Estimated by a model fitted to DFT

According to surrogate r2SCAN+rVV10, hexagonal Ta$_{4}$AlC$_{3}$(0001) with an orthorhombic YGe$_{3}$(010) overlayer has a work of separation per unit area of 4.44 J m-2. According to surrogate r2SCAN+rVV10, hexagonal InGaO$_{3}$(11$\bar{2}$0) with a trigonal barium zincate (10$\bar{1}$2) overlayer has a work of separation per unit area of 2.04 J m-2. At the surrogate r2SCAN+rVV10 level, orthorhombic divanadium carbide (010) with a rhombohedral PdCoO$_{2}$(01$\bar{1}$2) overlayer shows a work of separation per unit area of 3.52 J m-2. At the surrogate r2SCAN+rVV10 level, tetragonal TiAlN$_{2}$(001) [rock salt (100)] with a cubic niobium(110) overlayer shows a work of separation per unit area of 3.18 J m-2. At the surrogate r2SCAN+rVV10 level, a film of CuZn(110) on calcium oxide (001) (rock salt type) (remark: this method failed a lab check: a work of adhesion's change between two substrates) shows an interface separation energy of 0.87 J m-2. According to surrogate r2SCAN+rVV10, tetragonal TaRu(101) with a cubic Ti$_{3}$AlC(100) overlayer has a work of separation per unit area of 4.29 J m-2. At the surrogate r2SCAN+rVV10 level, a film of Cu$_{3}$Au(111) on bismuth oxychloride (001) (matlockite type) (remark: this method failed a lab check: a work of adhesion's change between two substrates) shows an interface separation energy of 0.51 J m-2. According to surrogate r2SCAN+rVV10, rhombohedral nickel subsulfide (10$\bar{1}$1) with a hexagonal magnesium(0001) overlayer has a work of separation per unit area of 1.58 J m-2. According to surrogate r2SCAN+rVV10, cubic lithium selenide (110) with a cubic YAg(110) overlayer (remark: this method failed a lab check: work of separation) has a work of separation per unit area of 0.86 J m-2. At the surrogate r2SCAN+rVV10 level, hexagonal YGa$_{2}$(0001) with an orthorhombic V$_{6}$Si$_{5}$(011) overlayer shows a work of separation per unit area of 2.63 J m-2. According to surrogate r2SCAN+rVV10, orthorhombic potassium peroxide (111) with a rhombohedral MgB$_{9}$N(0001) overlayer has a work of separation per unit area of 0.39 J m-2. According to surrogate r2SCAN+rVV10, orthorhombic lead zirconate (100) with a hexagonal palladium monotelluride (10$\bar{1}$0) overlayer (remark: this method failed a lab check: work of separation) has a work of separation per unit area of 0.45 J m-2. At the surrogate r2SCAN+rVV10 level, cubic TiIr$_{3}$(110) with a hexagonal niobium disilicide (10$\bar{1}$0) overlayer shows a work of separation per unit area of 5.85 J m-2. According to surrogate r2SCAN+rVV10, C2/m Ni3Sn4(20-1) on Pm-3m HfIr3(100) has a work of separation per unit area of 3.73 J m-2. At the surrogate r2SCAN+rVV10 level, P21/m TaS3(10-1) on I41/a CaZnF4(101) (remark: this method failed a lab check: work of separation) shows a work of separation per unit area of 0.34 J m-2. At the surrogate r2SCAN+rVV10 level, monoclinic Nb$_{2}$Se(100) with a cubic HfRu(110) overlayer shows a work of separation per unit area of 2.68 J m-2. According to surrogate r2SCAN+rVV10, orthorhombic Si$_{2}$CN$_{4}$(100) with a tetragonal InGaAs$_{2}$(100) [zincblende (110)] overlayer has a work of separation per unit area of 0.76 J m-2. According to surrogate r2SCAN+rVV10, a film of rhenium(0001) on V-terminated SrVO$_{3}$(001) (cubic perovskite type) (remark: this method has passed no lab check, and failed one on pairs that react) has an interface separation energy of 1.96 J m-2. According to surrogate r2SCAN+rVV10, hexagonal hafnium(0001) with an orthorhombic palladium monogermanide (011) overlayer has a work of separation per unit area of 3.38 J m-2. According to surrogate r2SCAN+rVV10, Fm-3m HfC(100) on Fm-3m GeTe(110) (remark: this method failed a lab check: work of separation) has a work of separation per unit area of 1.05 J m-2. At the surrogate r2SCAN+rVV10 level, Pm-3m YZn(110) on R-3 CaPtF6(01-12) (remark: this method failed a lab check: work of separation) shows a work of separation per unit area of 4.64 J m-2. According to surrogate r2SCAN+rVV10, tetragonal copper(I) sulfide (101) with a cubic niobium(111) overlayer (remark: this method failed a lab check: work of separation) has a work of separation per unit area of 3.4 J m-2. According to surrogate r2SCAN+rVV10, orthorhombic Cd$_{2}$GeAs$_{4}$(100) with a tetragonal zirconia(101) overlayer has a work of separation per unit area of 0.87 J m-2. At the surrogate r2SCAN+rVV10 level, cubic cesium auride (110) with a tetragonal magnesium silicon arsenide (101) overlayer shows a work of separation per unit area of 0.74 J m-2.